Estimated by a model fitted to DFT

Calculations on the F_O–In_Be pair in wurtzite BeO with surrogate HSE yield a binding energy (positive if they attract) (F_O(+1) + In_Be(+1) → F_O–In_Be(+2)) of -0.79 eV.
Calculations on the S_O–Zr_Hf pair in polar orthorhombic HfO2 (Pca2_1) with estimated HSE (remark: shallow levels aren't counted) yield a transition level above valence band (+6/+4) of 0.95 eV.
With surrogate HSE, we obtain for the W_Zr–N_i pair in monoclinic ZrO2 (remark: shallow levels aren't counted) a transition level above valence band (+4/+3) of 1.46 eV.
Calculations on the F_Si–S_Si pair in 3C-SiC (F-43m) with estimated HSE yield a binding energy (positive if they attract) (F_Si(-1) + S_Si(+1) → F_Si–S_Si(0)) of 2.23 eV.
Calculations on the Hf_Ti–P_O pair in antiferrodistortive SrTiO3 with ML-HSE (remark: shallow levels aren't counted) yield a transition level above valence band (+3/+1) of 1.93 eV.
With estimated HSE, we obtain for the Mg_Sn–Mg_Sn pair in rutile SnO2 (P4_2/mnm) a binding energy (positive if they attract) (between neutral defects) of 1.73 eV.
Calculations on the C_N–Ge_Si pair in sinoite (Si2N2O) with estimated HSE yield a binding energy (positive if they attract) (C_N(0) + Ge_Si(0) → C_N–Ge_Si(0)) of 0.19 eV.
With surrogate HSE, we obtain for the C_Ga–V_Ga pair in gallium phosphide (GaP) (remark: shallow levels aren't counted) a transition level above valence band (0/-1) of 0.58 eV.
With ML-r²SCAN, we obtain for diffusion of S-site As via S vacancies in zinc-blende ZnS (F-43m) (+1 charge state) a migration barrier of 1.86 eV.
With estimated HSE, we obtain for the Be_Cu–W_Cu pair in cuprite (Cu2O) (remark: shallow levels aren't counted) a transition level above valence band (+2/+1) of 0.9 eV.
With surrogate r²SCAN, we obtain for diffusion of Si-site Ni via Si vacancies in Si (-1 charge state) a migration barrier of 1.19 eV.
Calculations on a pair made of Cl at an interstitial site and vanadium at an interstitial site in gallium arsenide (GaAs) with ML-predicted HSE yield a binding energy (positive if they attract) (Cl_i(0) + vanadium_i(+1) → Cl_i–vanadium_i(+1)) of 0.96 eV.